Estimated by a model fitted to DFT

[estimated HSE] HfO2 in Pca21, no. 29, W_Hf-v_O (remark: shallow levels aren't counted): (3-/4-) charge transition level below the CBM = 0.86 eV
[estimated r²SCAN] Al2O3 in R-3c, no. 167, Cr_i migration, corundum, charge state +2: migration barrier = 3.93 eV
[surrogate HSE] monoclinic ZrO2 in P21/c, no. 14, Al_Zr-In_Zr: complex binding energy for Fermi level at the host's own trapped hole's level (> 0 is attractive) = 1.22 eV
[estimated r²SCAN] SiC in F-43m, Re migration by the interstitial mechanism, 3C, charge +1: migration barrier = 2.27 eV
[estimated HSE] GaN, F_i-Ga_i: complex binding energy for (F_i–Ga_i)^0 from F_i^- + Ga_i^+ (> 0 is attractive) = 1.11 eV
[ML-predicted HSE] HfZrO4 in Pc, no. 7, In_Hf-Re_Hf, ordered alloy (remark: shallow levels aren't counted): (2-/3-) charge transition level above the VBM = 4.96 eV
[surrogate HSE] Si, Fe_i-Si_i: complex binding energy for (Fe_i–Si_i)^+ from Fe_i^+ + Si_i^0 (> 0 is attractive) = 1.25 eV